Estimated by a model fitted to DFT

compound; method; remark; work of separation [J/m2]
Fe(100) on AuZn(100); surrogate r²SCAN+rVV10; -; 3.55
Fm-3m KI(110) on I-42d AgGaSe2(110); surrogate r²SCAN+rVV10; -; 0.26
Ru(0001) on NbPd3(001); surrogate r²SCAN+rVV10; -; 5.45
Rb2Se3(110) on GaAs(111)B; surrogate r²SCAN+rVV10; -; 0.62
Ca(111)/ZnGa2O4(001); surrogate r²SCAN+rVV10; this method failed a lab check: a work of adhesion's change between two substrates; 1.9
TaC(100) on PtAl(100); surrogate r²SCAN+rVV10; -; 1.83
AlP(110) on Na4OI2(001); surrogate r²SCAN+rVV10; -; 0.23
Fm-3m Al(110) on P-3m1 La2O2Se(0001); surrogate r²SCAN+rVV10; this method failed a lab check: work of separation; 1.04
Pd3S(001) on Ni3N(10-11); surrogate r²SCAN+rVV10; -; 3.16
Zn(0001)/Mo2C(101); surrogate r²SCAN+rVV10; this method has passed no lab check, and failed one on pairs that react; 2.67
Cmcm InBr(010) on I4/mmm Ca4Bi2O(001); surrogate r²SCAN+rVV10; -; 0.63
ScS(100) on InP(100); surrogate r²SCAN+rVV10; this method failed a lab check: work of separation; 0.88
Mo(110) on CaIr2P2(0001); surrogate r²SCAN+rVV10; this method failed a lab check: work of separation; 3.58
NiSb(10-10) on Hf(0001); surrogate r²SCAN+rVV10; -; 2.73
Rh(100) on PtSi(011); surrogate r²SCAN+rVV10; -; 4.2
VIr3(110) on BiI3(01-12); surrogate r²SCAN+rVV10; this method failed a lab check: work of separation; 2.03